compound, symmetry, theory, phonon-limited resistivity at 300 K [μΩ cm]
InNb2S4, "Imm2, No. 44", ML-PBEsol + SOC, 108
MgVIr2, "P4/mmm, No. 123", ML-DFT (r2SCAN), 16.8
Nb2Ir, "I4/mcm, No. 140", ML-PBEsol + SOC, 72
PtNi4Al, F-43m, ML-DFT (r2SCAN), 10.9
Co4Pt3, I4/mmm, ML-DFT (PBEsol), 4.60
ScNi4Al, "F-43m, No. 216", ML-DFT (r2SCAN), 28.7
Eu2NI, "P6_3/mmc, No. 194", ML-DFT (r2SCAN), 49
KYAu10, "Imma, No. 74", ML-DFT (r2SCAN), 18.5
PmUSn3, "Cmmm, No. 65", ML-DFT (r2SCAN), 92
YReFe2B2, "R-3m, No. 166", ML-DFT (PBEsol), 64
ScZnCu5NiPd, "Pnma, No. 62", ML-DFT (r2SCAN), 11.4
Nb2CoGe4, "Cmcm, No. 63", ML-DFT (r2SCAN), 62